Surrogate-model predictions

compound; functional; remark; work of separation [J/m²]
CuZn(110) on a SrMoO3(110) (cubic perovskite structure) substrate; estimated r2SCAN+rVV10; this method has passed no lab check, and failed one on pairs that react; 1.14
I4/mmm CsAuCl3(112) with a Cmc21 Gd3GaO6(110) overlayer; estimated r2SCAN+rVV10; -; 1
Fm-3m ZrO2(110) on F-43m ScPdSb(110); estimated r2SCAN+rVV10; -; 1.72
P63/mcm Zr5Al3C(10-10) with a Pm-3m NdZn(100) overlayer; estimated r2SCAN+rVV10; -; 2.62
Im-3m Ta(100) with an I4/mcm Hf2Si(001) overlayer; estimated r2SCAN+rVV10; -; 4.75
P63mc MgTe(10-10) with a Pm-3n Cr3Si(100) overlayer; estimated r2SCAN+rVV10; this method failed a lab check: work of separation; 1.38
P4/nmm ZrSiS(001) with a Fd-3m LaNi2(100) overlayer; estimated r2SCAN+rVV10; -; 1.84
Hf(0001) on a Ti-terminated Ti5Si3(10−11) (Mn5Si3 structure) substrate; estimated r2SCAN+rVV10; this method has passed no lab check, and failed one on pairs that react; 3.73
R-3m BaSiF6(11-20) with a P-3m1 BaMg2Sb2(10-11) overlayer; estimated r2SCAN+rVV10; -; 0.37
I4/mcm Ir3Si(110) with a Pm-3m LaZn(110) overlayer; estimated r2SCAN+rVV10; -; 4.21
Ca(111) on a K-terminated KMgF3(001) (cubic perovskite structure) substrate; estimated r2SCAN+rVV10; this method failed a lab check: a work of adhesion's change between two substrates; 0.25
Pm-3m TmAu(111) on Ibam V6Si5(110); estimated r2SCAN+rVV10; -; 2.95